# Approximate values from a learned model for possibly hypothetical materials

Q: What does ML-r²SCAN+D3 give for amorphous Ga16Ge18S12Se54 (remark: a learned potential made the glass)?
A: The predicted band gap (tail states excluded) is 1.73 eV.

Task: estimate the ML-r²SCAN+rVV10 result for amorphous SiAlOxNy (Si:Al = 56:44, O:N = 75:25) (remark: a learned potential made the glass).
Answer: Young's modulus of elasticity 138 GPa

Task: estimate the ML model of the study of adsorption in HSE06+D4 (starting from r²SCAN's structures) result for the (10-10) facet of AlLa3MgS7 (space group P6_3).
Answer: CO adsorption energy (HSE06+D4) -0.50 eV

Q: What does ML-r²SCAN+rVV10 give for the (310) facet of SnS2 (tin disulfide) (space group Ibam)?
A: The surface energy σ is 0.14 J m⁻².

Task: estimate the ML model of the study of adsorption in HSE06+D4 (starting from r²SCAN's structures) result for the (001) facet of Ga4Hg10S19Si (space group P2_1/c).
Answer: H2O adsorption energy (HSE06+D4) -0.56 eV

Task: estimate the ML model of the study of a defect (r²SCAN+rVV10, against HSE06's band edges) result for interstitial H in Ag2HgGeTe2S2 (space group C2) (remark: further charges may be stable).
Answer: E_form (mid-gap Fermi level, growth conditions favoring the defect) 1.00 eV

Task: estimate the ML-DD-r²SCANH with spin-orbit coupling result for GdS6Sc3 (space group P2_1/m).
Answer: predicted bandgap energy 1.83 eV

Task: estimate the ML-HSE06, on the structure from r²SCAN+U result for InO3P (space group P-42_1c).
Answer: high-frequency dielectric constant ε∞ 3.50